Learned estimates of DFT results for possibly hypothetical materials (not simulated directly)

formula  space group  functional  remark  abs((N_↑ − N_↓)/(N_↑ + N_↓)) at E_F [%]
Zr4Ni5Mo3  P-6m2  ML-r²SCAN  -  3.9
monoclinic Ho4Mn3RuSn4 intermetallic  Pm  ML-r²SCAN  4f moments left out  0.6